Formula & Symmetry & Case & Method & Remark & Result \\
\hline
LuIn3Al8P12 & C2/c & - & ML-r²SCAN & - & shear modulus 41.6 GPa \\
Cs4Na4Po3TeF24 & P312 & - & ML-r²SCAN & - & hole mass 30.3 m_e \\
ZrSnGeO6 & R3 & - & ML-r²SCAN+U & - & shear modulus 102 GPa \\
Zn8Pb8Sb15Sn & C2 & - & ML-HSEsol & - & estimated band gap 0.00 eV \\
TiN(110)–ZrNCl monolayer interface & - & - & ML-r²SCAN+rVV10 & - & unrelaxed work of separation 1.18 J/m² \\
SrVO3Cl & Pnma & - & ML-r²SCAN & without LO-TO splitting & top optical phonon 983 cm⁻¹ \\
I4/mmm WSi2(110)/C2/c Bi2Ti4O11(201) Schottky contact & - & - & ML-r²SCAN+rVV10 with HSE06 band edges & this method failed a lab check & electron barrier 0.59 eV \\
skutterudite RuSb3 & - & - & ML-G0W0 with spin-orbit coupling & - & estimated band gap 0.38 eV \\
Ca3AlN3 & P63/m & - & ML-r²SCAN & - & electronic permittivity 5.33 \\
Zn24Ga23AsO24N24 & Cm & (201) surface & ML-r²SCAN & - & ionization potential 5.32 eV \\
La0.5Bi0.5Al0.75Sc0.25O3–KNbO3 heterointerface on AgNbO3(001) & - & - & an ML model of a dielectric-dependent hybrid with spin–orbit coupling & this method failed a lab check & electron barrier from the first layer into the second -1.71 eV \\
interface between Cu3Au(111) and Mg-terminated KMgF3(001) (cubic perovskite structure) & - & - & ML-r²SCAN+rVV10 & this method failed a lab check & work of separation 0.50 J/m² \\
Ba2Sc2Cd2HgSe8 (101) & P-1 & from the bulk band edges & ML-r²SCAN & - & ionization potential 5.46 eV \\
Hf2CoTe2S6O2 & P-1 & - & ML-HSE06 & - & estimated band gap 1.15 eV \\
β-(AlxIn1−x)2O3 (x = 0.75)–β-(InxGa1−x)2O3 (x = 0.125) heterointerface on β-Al0.5In0.5GaO3(−201) & - & - & an ML model of a dielectric-dependent hybrid with spin–orbit coupling & this method failed a lab check & hole barrier from the first layer into the second -0.22 eV \\
YPt2/c-BN(001) interface & - & - & ML-r²SCAN & - & interface energy 3.27 J/m² \\
Cs2SnTe2 & Cmc21 & - & an ML model of an optimally tuned hybrid with spin-orbit coupling & - & estimated band gap 1.89 eV \\
F in the Al matrix (T = 850 K) & - & - & ML-r²SCAN & - & free energy of segregation to grain boundaries -0.72 eV \\
Hg0.125Mg0.875S0.75Se0.25/In0.25Al0.6875Ga0.0625As on InP(110) & - & - & ML-HSE06 with spin–orbit coupling & this method failed a lab check & electron barrier from the first layer into the second 0.25 eV \\
La2C4O11 & Pbam & absolute temperature 300 K & ML-r²SCAN & - & isotopically pure lattice thermal conductivity 1.55 W/(m K) \\
LiW2O4Br5 & P-1 & - & ML-r²SCAN+rVV10 & - & mean electron mass 1.38 electron masses \\
Tm3AlO6 & P21/c & (11-1) surface, from the bulk band edges & ML-r²SCAN & 4f levels left out & ionization potential 6.60 eV \\
PbBe2BPO7 & Pc & - & ML-r²SCAN & - & mean lattice thermal conductivity with one isotope of each element at 300 K by the Boltzmann equation in r2SCAN 2.64 W/(m K) \\
VGe2/GaP(110) interface & - & - & ML-r²SCAN & - & interface energy 1.05 J/m² \\
CaZrO3–CaZrO3 heterointerface on SrTiO3(001) & - & - & an ML model of a dielectric-dependent hybrid with spin–orbit coupling & this method failed a lab check & hole barrier from the first layer into the second -0.01 eV \\
Cr(110) on Mg2SiO4(100) (olivine structure) & - & - & ML-r²SCAN+rVV10 with HSE06 band edges & - & electron barrier 2.74 eV \\
P42/mnm TaO2(110) on P63mc AlN(0001)A & - & - & ML-r²SCAN+rVV10 & this method failed a lab check & work of separation 2.94 J/m² \\
ScTeBr & P3 & - & ML-r²SCAN+rVV10 & - & mean lattice thermal conductivity with one isotope of each element at 300 K by the Boltzmann equation in r2SCAN 2.62 W/(m K) \\
Ba3Sr7In4 & C2/m & - & ML-r²SCAN & - & plasma frequency 1.24 eV \\
P63/mmc CuScO2(11-20) on a Pm-3m SrTiO3(110) substrate, lattice match 4 & - & - & ML-r²SCAN+rVV10 with HSE06 band edges & - & valence offset (film less substrate) 1.70 eV \\
Sr2MgMoO6 double perovskite & P21/c & point defect Fe(Mo) & ML-r²SCAN with HSE06 band edges & further charges may be stable & transition level above valence band (0/-1) 1.27 eV \\
Li2MnGe2Pd3Ru6 & Pnma & - & ML-r²SCAN & - & plasma energy in r2SCAN 2.77 eV \\